Learned estimates of DFT results for materials that may not exist:

Task: estimate the ML-DFT-r2SCAN result for SrBiAsO6 (space group P312).
Answer: hole mass (along c) 7.0 m_e

Q: What does ML-DFT-r2SCAN give for K2Mo3As4O20 (space group C2/c)?
A: The hole mass (along c) is 10.0 m_e.

Q: What does ML-DFT-r2SCAN give for Ca3Si7Ag6O20 (space group P1)?
A: The hole mass (along c) is 5.3 m_e.

Task: estimate the ML-r2SCAN+rVV10 result for Dy6Re2PtBrCl17 (space group Pna2_1).
Answer: hole mass (along c) 6.8 m_e

Task: estimate the ML-r2SCAN+U result for FeMoO4Br (space group P4/nmm).
Answer: hole mass (along c) 5.3 m_e

Task: estimate the ML-DFT-r2SCAN result for PdSeS4 (space group Cmcm).
Answer: hole mass (along c) 0.99 m_e

Q: What does ML-r2SCAN+rVV10 give for Cd2ZnS3 (space group Cc)?
A: The hole mass (along c) is 1.04 m_e.

Task: estimate the ML-DFT-r2SCAN result for MgSiAs2 (space group I-42d).
Answer: hole mass (along c) 0.278 m_e

Task: estimate the ML-DFT-r2SCAN result for RbAm(CO3)2 (space group C2/c).
Answer: hole mass (along c) 11.3 m_e

Q: What does ML-DFT-r2SCAN give for Mg2TaInBN5 (space group P2/c)?
A: The hole mass (along c) is 1.76 m_e.

Task: estimate the ML-DFT-r2SCAN result for Zr2MoO4(PO4)2 (space group Pbcn).
Answer: hole mass (along c) 9.8 m_e

Task: estimate the ML-DFT-r2SCAN result for HgPtO3 (space group P-31m).
Answer: hole mass (along c) 1.74 m_e